## potassium tantalate–sodium niobate heterointerface (substrate: CaTiO3(001))
an ML model of a dielectric-dependent hybrid + spin-orbit coupling results
remark: this method failed a lab check
ΔE_c (NaNbO3 relative to KTaO3): -0.3 eV

## (10-14)-oriented CeCsTe2 surface (R-3m, no. 166)
ML-r²SCAN results
VBM depth below vacuum: 3.7 eV

## titanium silicon carbide on H-terminated diamond(110)
ML-r²SCAN results
interfacial energy per unit area (γ_int): -0.1 J m⁻²

## cadmium(0001)/monolayer germanium selenide contact
ML-r2SCAN+rVV10 results
unrelaxed work of adhesion: 0.5 J m⁻²

## bismuth telluride (0001) on strontium germanate (10-1)
ML-r2SCAN+rVV10 results
remark: this method failed a lab check
work of separation: 0.3 J m⁻²

## platinum(001)/yttrium orthoaluminate (100) interface
ML-r2SCAN+rVV10 results
remark: this method failed a lab check
work of separation: 1.6 J m⁻²

## Sc7AlIn24N32 (P21/m)
ML-r²SCAN results
compression modulus: 155 GPa

## Bi(0001) on La2SiO5(−101) (X1 oxyorthosilicate structure)
ML-r2SCAN+rVV10 results
remark: this method failed a lab check
work of separation: 0.4 J m⁻²

## ruthenium aluminide (110)/tantalum pentoxide (100) interface
ML-r2SCAN+rVV10 with HSE06 band edges results
electron Schottky barrier: 1.0 eV

## ZnFeOF3 (P21/m), (10-1) surface
ML-r2SCAN+U results
VBM depth below vacuum: 7.2 eV

## CsNaMg2O3 (P1), (1-22) surface, from the bulk band edges
ML-r²SCAN results
VBM depth below vacuum: 3.6 eV

## Cu(HSO4)2 (P21/c)
ML-r²SCAN results
formation enthalpy: -1.2 eV atom⁻¹